Task: estimate the ML-r2SCAN with HSE06 band edges result for the interface between NbB and diamond(110) (remark: this method failed a lab check).
Answer: n-type barrier height 4.34 eV

Task: estimate the ML-r2SCAN+rVV10 result for α-In$_2$Se$_3$ monolayer (octahedral In down) contacted by Mg(0001).
Answer: work per unit area to rigidly separate the interface 3.43 J/m2

Q: What does ML-r2SCAN+rVV10 give for rhombohedral AlSnSN (R3)?
A: The m$_e$* is 0.59 m_0.

Q: What does ML-r2SCAN+rVV10 give for GaTe monolayer contacted by NbN(100)?
A: The work per unit area to rigidly separate the interface is 0.86 J/m2.

Q: What does ML-r2SCAN+rVV10 give for monoclinic Ti$_3$Sn$_5$S$_{12}$ (Pm) (T/K = 300)?
A: The isotopically pure κ$_{ph}$ is 1.15 W m⁻¹ K⁻¹.

Q: What does an ML model of a dielectric-dependent hybrid + spin-orbit coupling give for the β-Ga$_{1.5}$In$_{0.5}$O$_3$/β-In$_{0.5}$Al$_{0.5}$GaO$_3$ heterojunction (substrate: β-Ga$_2$O$_3$(010)) (remark: this method failed a lab check)?
A: The conduction band offset of β-Al$_{0.5}$In$_{0.5}$GaO$_3$ with respect to β-In$_{0.5}$Ga$_{1.5}$O$_3$ is 0.39 eV.

Q: What does ML-r2SCAN give for orthorhombic ScTaCo (Fddd)?
A: The E$_f$ is -0.12 eV/atom.

Task: estimate the ML-r2SCAN+rVV10 result for Sb$_2$S$_3$(100) covered by Mo$_3$Ga(100) (remark: this method failed a lab check).
Answer: interface separation energy 2.44 J/m2

Task: estimate the ML-r2SCAN result for orthorhombic Ca$_4$MgZn$_6$Ga (Cmmm).
Answer: rigidity modulus 25.9 GPa

Task: estimate the ML-r2SCAN+rVV10 with HSE06 band edges result for Fm-3m Cu(110) on Fm-3m Na2Se(111) (remark: this method failed a lab check).
Answer: n-type barrier height 0.44 eV

Q: What does ML-r2SCAN give for a dilute Mo solute in β-titanium?
A: The ΔH$_{sol}$ (elemental solute reference) is 0.28 eV.

Q: What does ML-r2SCAN give for amorphous SiAlYON (20.8 at.% Si, 11.5 at.% Al, 4.8 at.% Y, 56.6 at.% O and 6.3 at.% N) (remark: a learned potential made the glass)?
A: The formation energy E$_f$ is -2.87 eV/atom.